Estimates, from a fitted model

ML-estimated band gap energy [eV]
barium neodymium indium sulfide (Ba2NdInS5): 2.8
Sr6MgTa2Tl6O21: 2.5
barium strontium magnesium arsenide (BaSrMgAs2): 1.4
YbSe0.75S0.25: 1.3
potassium indium phosphide (K3InP2): 1.4
NaGa2O6 (P42/mnm): 4.5
strontium magnesium zinc nitride (SrMg1.7Zn0.3N2): 2.6
CsSn0.58Ge0.42Br3: 1.9
CdAg1.85K0.15P2S6: 2.5
CsGdS4Sn (P212121): 2.8
DyGeO3: 4.8
Zn3Cs2Ge2S8: 3.5
Ba3GeSe5: 2.1
rubidium mercury iodide (RbHg2I5): 2.5
Ga3As3Rh: 0.9
CrAgAs2Se6: 0.9
InCdSbS: 0.74
CdZnZr2.4Hf0.6O8: 4.5
GaAs0.54P0.46: 2.0
Ag5B3O9H: 2.0
sodium gallium chloride (NaGaCl4): 5.7
strontium cobalt iridium oxide (Sr3Co1.4Ir0.6O6): 0.69
Cu3AgGeS4: 1.8
RuCa3Sr4I6O30: 2.2